All results below come from a machine-learned surrogate that estimates what the named method would give; none is a calculation or measurement. Some random noise has been added.

The binding energy Eb for neutral defects (positive = bound) for a defect pair of a Cu interstitial and a Cl interstitial in silicon, according to surrogate HSE06, is -0.3 eV.
[surrogate HSE06] The pairing energy for neutral defects (energy cost of separating the pair) for Fe on Si's site next to Ni on Si's site in zinc-blende SiGe (F-43m, an ordered alloy) is 0.74 eV.
For reference, the surrogate HSE06 trap binding energy (last interstitial only, all species neutral, positive if trapped) for the Se3V cluster in diamond-cubic Ge (Fd-3m) after capturing the W_i defect is about 1.88 eV.
The entry for Sb_Si-Se_Si in zincblende Si0.5Ge0.5 (ordered alloy phase) records the surrogate HSE06 E_bind for neutral defects (energy cost of separating the pair) as 0.5 eV.
For a vacancy decorated with one Bi and two Be on adjacent substitutional sites in diamond cubic Si (Fd-3m), the cluster binding energy (isolated neutral vacancy and dopants minus the neutral cluster) expected from surrogate HSE06 is 5.1 eV.
In the surrogate HSE06 description of Bi on Ge's site next to interstitial Al in diamond-cubic Ge (Fd-3m), the binding energy (neutral defects, > 0 is attractive) is 0.6 eV.
System: the sulfur–lithium complex (SGe–LiGe) in diamond-cubic Ge (Fd-3m); functional: surrogate HSE06; binding energy of the complex (neutral pair from neutral constituents, positive = bound): 2.81 eV.
The table lists the surrogate HSE06 binding energy E_b for neutral defects (positive means attraction) for a defect pair of an O atom occupying a Ge lattice site and a Zr atom occupying a Ge lattice site in zinc-blende SiGe (an ordered alloy) as 1.4 eV.
As for the Ba–Zr complex (Ba_Ge–Zr_i) in zinc-blende Si0.5Ge0.5 (atomically ordered alloy), the Eb (positive = bound) for neutral pair from neutral constituents with surrogate HSE06 comes out at 2.96 eV.
[surrogate HSE06] The trapping energy (energy released when the neutral cluster binds one more neutral interstitial) for an extra Pd atom between lattice sites trapped by a single Bi2V defect in diamond-cubic Ge is about 2.0 eV.
With exchange and correlation described by surrogate HSE06, the binding energy Eb (isolated defects minus complex) for neutral pair from neutral constituents for Ba on Si's site next to interstitial Zr in diamond cubic Si (Fd-3m) is 2.7 eV.
[surrogate HSE06] The binding energy for neutral defects (energy cost of separating the pair) for Ga on Si's site next to interstitial S in diamond cubic Si (Fd-3m) is 0.45 eV.
What does surrogate HSE06 give for the interstitial detachment energy (cost of moving the added interstitial far from the cluster, all species neutral) of one O atom in an interstitial position attached to a dopant-vacancy complex of composition N3V in silicon-I? 1.41 eV.
